formula; symmetry; case; theory; defect formation energy [eV]
monoclinic Sb3 Sc1 Se6; P2_1/c; neutral Sb vacancy, Sb-rich regime; ML-r2SCAN+rVV10; 1.9
trigonal Ca18 Ga10 La1 Pt6 Rh3; P3; neutral Ca vacancy, Ca-rich regime; ML-DFT-r2SCAN; 1.4
TaTi4Pd18Ru; P4/mmm; neutral Pd vacancy, Pd-rich; ML-DFT-r2SCAN; 1.5
tetragonal In1 Ir2 Ti1; I4/mmm; neutral Ti vacancy, Ti-rich regime; ML-DFT-r2SCAN; 3.3